Learned estimates of DFT results for real and hypothetical materials (not calculations)

tetragonal MnAu₃Cu₄ (I4/mmm) | ML-r2SCAN | reflectance trough wavelength: 507 nm
triclinic MgSnH₆S₂Cl₈ (P1̄) | ML-HSE06 | n: 1.69
orthorhombic AuPdO₄ (Pmc2₁) | ML-r2SCAN+rVV10 | ρλ product along the least favorable axis: 87 ×10⁻¹⁶ Ω m²
tetragonal Mn₂Al₆Co₅Cu₅Os₆ (I4̄) | ML-r2SCAN | opaque-surface solar absorptance α_sol: 40.5 %
tetragonal BeSn₃Te₁₀ (P4̄m2) | ML-r2SCAN+rVV10 | predicted dE_g^dir/d ln V: 2.06 eV
amorphous 73.9Y₂O₃·19.1TeO₂·7TiO₂ | ML-r2SCAN with HSE06's shift (remark: a learned potential made the glass; this method failed a lab check) | refractive index n at λ = 633 nm: 2.023
tetragonal Ag₂YZn₃Ga₄ (P4̄m2) | ML-r2SCAN | average imaginary part of the interband relative permittivity (800–2500 nm): 50.2
orthorhombic Ca₂ZrSn₆ (Amm2) | ML-r2SCAN | incompressibility K: 51 GPa
Pd3Ni4Sn2 (P-3m1) | ML-r2SCAN | interband ε_2 at 2 eV: 14.7
orthorhombic Pt₁₅SbSe₁₆ (Fmm2) | ML-r2SCAN | Young's modulus: 58 GPa
trigonal KFe(SeO₄)₂ (P3m1) | ML-r2SCAN+U | lattice vibrational free energy at 100 K: 67.9 meV per atom
trigonal LiBaCuF₆ (P312) | ML-r2SCAN+U | valence band DOS mass: 15.9 m0
tetragonal Sr₂RhNb₈ (P4/mmm) | ML-r2SCAN | absorptive part ε_2 of the complex permittivity for 633 nm light: 23.0
cubic TbAg₃B (Pm3̄m) | ML-r2SCAN | interband ε_2 at 3 eV: 7.76
monoclinic NaLa₂TaO₆ (C2/m) | ML-r2SCAN | cohesive energy per atom with spin-orbit coupling (SOC): 6.67 eV per atom
orthorhombic Mo₂MnRu₂ (Immm) | ML-r2SCAN | cohesive energy E_c: 5.35 eV per atom